# Approximate values from a learned model

Compound  Symmetry  Method  Result
Pb3Zr2S7 (lead zirconium sulfide)  Cmc21  ML-HSE06, on the structure from r²SCAN+rVV10  electronic contribution to the relative permittivity at the HSE06 level 9.0
CuCo4GaSe8 (copper cobalt gallium selenide)  F-43m  ML-r²SCAN and HSE06  electronic part of the relative permittivity (ε_el) 13.0
CaO3 (calcium oxide)  Aea2  ML-DFT (r2SCAN)  electronic part of the relative permittivity (ε_el) 2.94
BaGe2PN5  Pna21  ML-hybrid DFT (HSE06)  electronic part of the relative permittivity (ε_el) 4.50
CaNiPdO4 (calcium nickel palladium oxide)  Imma  ML-hybrid DFT (HSE06)  electronic part of the relative permittivity (ε_el) 5.06
Rb2BiF5 (rubidium bismuth fluoride)  Cmcm  ML-DFT (r2SCAN)  electronic part of the relative permittivity (ε_el) 2.28
NiZrSnO6 (nickel zirconium tin oxide)  Pna21  ML-r²SCAN and HSE06  electronic part of the relative permittivity (ε_el) 6.14
Ra8CeThMo4O24  R-3m  ML-DFT (r2SCAN)  electronic part of the relative permittivity (ε_el) 4.75
Ba3Ca3Sn2Te8 (barium calcium tin telluride)  Pmm2  ML-DFT (r2SCAN)  electronic dielectric permittivity ε_el (r2SCAN meta-GGA) 9.2
LiInS2  I-42d  ML-r²SCAN and r²SCAN+rVV10  electronic part of the relative permittivity (ε_el) 4.62
SrVSe3 (strontium vanadium selenide)  P21  ML-hybrid DFT (HSE06)  electronic part of the relative permittivity (ε_el) 8.4
Ba2NiO3 (barium nickel oxide)  Immm  ML-hybrid DFT (HSE06)  electronic part of the relative permittivity (ε_el) 4.40
NaFeNb2O7 (sodium iron niobium oxide)  P21/c  ML-hybrid DFT (HSE06)  electronic part of the relative permittivity (ε_el) 4.61
PbNi2(HYO3)3  Cm  ML-hybrid DFT (HSE06)  electronic part of the relative permittivity (ε_el) 4.52
C11H8O3  P-1  ML-DFT (r2SCAN)  electronic dielectric permittivity ε_el (r2SCAN meta-GGA) 3.14
Li2SiO6H6  P21/c  ML-hybrid DFT (HSE06)  electronic part of the relative permittivity (ε_el) 2.27
C4H8MnCl2O6  C2/c  ML-r²SCAN+U+rVV10 and HSE06  electronic part of the relative permittivity (ε_el) 2.50
Nb3TiLaCd4O15  P3m1  ML-hybrid DFT (HSE06)  electronic part of the relative permittivity (ε_el) 5.03
KHf2N3 (potassium hafnium nitride)  I4/mmm  ML-DFT (r2SCAN)  electronic part of the relative permittivity (ε_el) 6.04
MoBi3CoCaRb3O13  C2  ML-HSE06, on the structure from r²SCAN+U  electronic part of the relative permittivity (ε_el) 4.36
BeZnCdSe3  Cmc21  ML-DFT (r2SCAN)  electronic dielectric permittivity ε_el (r2SCAN meta-GGA) 6.19
HfGe2N4  P1  ML-DFT (r2SCAN)  electronic part of the relative permittivity (ε_el) 5.86
HgAg2SiSe2S2  C2  ML-HSE06, on the structure from r²SCAN  electronic contribution to the relative permittivity at the HSE06 level 6.75
KBaRhO3  C2/m  ML-hybrid DFT (HSE06)  electronic part of the relative permittivity (ε_el) 4.34